Estimates, from a fitted model

# ML-estimated bulk modulus [GPa]
cerium cobalt boride (CeCoB4), 192
Te8Pt7, 72
cerium gadolinium tin oxide (Ce4Gd2Sn4O17), 163
K2B29, 163
ytterbium tungsten oxide (Yb6WO12), 162
Zn2P2Se7, 27.8
chromium indium antimonide (Cr4InSb12), 70
niobium antimonide (NbSb), 132
Si3Ir2, 207
TbNi4Ru intermetallic, 169
Sm0.7Gd0.3Bi intermetallic, 59
Ca7TaSi2N9, 109
NaAs(SiO3)2 [No. 15], 57
Ir0.09Ru0.91 intermetallic, 321
BSe, 41.0
KInBr3Cl, 11.8
Eu2ZnSn2 intermetallic, 42.5
sodium vanadium nickel oxide (NaVNiO4), 82
thallium cadmium manganese oxide (Tl1.58Cd0.42Mn2O7), 196
titanium tungsten oxide (TiW2O8), 79
Cd(ClO3)2, 21.0
CsCuHMoO5, 32.0
Sr3SbAs3O, 43.4
iron nickel sulfide (Fe2.3Ni6.7S8), 101
Li2MgS2O12H8, 35.4
barium arsenide (Ba3As), 15.6
Ti0.85Zr0.15Co intermetallic, 158
scandium bromide (ScBr3), 15.5
calcium europium indium germanide (Ca3.61Eu0.39In3Ge4), 48.3
F10Mg3Rb4, 58
lanthanum vanadium silicide (LaV4Si12) [No. 204], 142
LuGaCu2 intermetallic, 105